The following values are all machine-learning estimates of the named functional's results, rather than calculations or measurements. Some random noise has been added.

The interface segregation energy (referenced to the dopant inside the semiconductor, negative if the best interface site attracts it) obtained with surrogate r2SCAN for an extra Cr atom between lattice sites at the junction of TiSi and Ge(111) (remark: an idealized interface) is -2.54 eV.
Applied to interstitial S and substitutional As on the O site in adjacent positions in the rutile TiO2 lattice, surrogate HSE06 gives the pair stabilization energy (energy saved by combining two neutral defects into a neutral complex) as about 0.1 eV.
Next is a substitutional Te atom in the interfacial region of GdSi/Ge(110) (remark: an idealized interface), where surrogate r2SCAN puts the energy of segregation (dopant at the optimal interface site minus dopant in the semiconductor) at about -4.0 eV.
Method: surrogate HSE06; property: binding energy; structure: substitutional Ni on the Ge site with Te at a site normally held by Ge as its nearest neighbour in Ge (remark: all defects neutral); value: 2.14 eV.
When substitutional C on the O site in the first coordination shell of the S_O substitutional defect in tetragonal SrTiO3 (remark: all defects neutral) is treated with surrogate HSE06, the pair binding energy is 1.0 eV.
The surrogate r2SCAN value of the interfacial segregation energy for the W interstitial at the junction of Ru (hcp) and Ge(110) (remark: an idealized interface) is -4.67 eV.
The table lists the surrogate HSE06 defect-defect binding energy for substitutional Bi on the Ge site as a nearest neighbour of the Li interstitial in Ge (remark: all defects neutral) as 0.41 eV.
For reference, the surrogate HSE06 trapping energy (energy released when the neutral cluster binds one more neutral interstitial) for germanium containing the Ru_i defect attached to a vacancy decorated with three Be on adjacent substitutional sites is 2.2 eV.
Property: complex binding energy (sum of the two neutral formation energies minus that of the neutral pair); system: the Au interstitial in the first coordination shell of the Sr_Ge substitutional defect in SiGe, ordered as zinc blende (the real alloy is random); surrogate HSE06 value: 2.7 eV.
The binding energy (drop in energy from two distant neutral defects to one neutral pair) that surrogate HSE06 assigns to the Cu-on-Si substitution as a nearest neighbour of O at a site normally held by Ge in SiGe, ordered as zinc blende (the real alloy is random) is about 1.68 eV.
Q: What is the surrogate HSE06 neutral-state binding energy for the nearest-neighbour pair of interstitial Cu and a single Li interstitial in zinc-blende AlAs? A: 0.7 eV.
Our surrogate r2SCAN+rVV10 estimate of the relaxed separation work for the Pd(111)/rhombohedral MoB2-type MoB2(10-14) junction incorporating 3/4 ML of O (remark: this method has passed no lab check, and failed one on pairs that react) is about 1.3 J/m2.
With exchange and correlation described by surrogate HSE06, the neutral-pair binding energy (positive when the pair is more stable than its separate neutral parts) for the centre in La2O3 resulting from the capture of interstitial Cl by a vacancy left by a missing La atom is about 1.7 eV.
Modelling substitutional C on the Sn site in the first coordination shell of Co at an interstitial site in rutile SnO2 with surrogate HSE06, one finds that the association energy (energy released on pairing, with all species neutral) is 2.48 eV.
The work of adhesion (energy per area to part the interface into relaxed surfaces, leaving the impurity where the energy is lower) that surrogate r2SCAN assigns to a layer of Cu(111) on a substrate of rock salt-type CaO(001) with 1.3e15 atoms/cm² of Cl sandwiched between them (remark: not checked against measurements) is about 0.3 J/m².
For an interface between Na and Si(001) containing an interstitial H atom (remark: an idealized interface), the solute segregation energy (energy with the dopant at its preferred interface site less that with it in the semiconductor) expected from surrogate r2SCAN is -1.6 eV.
Note that the surrogate HSE06 interstitial trapping energy for a monovacancy with one As substituted in its first shell in silicon with one Na atom in an interstitial position attached (remark: all defects neutral) is 1.9 eV.
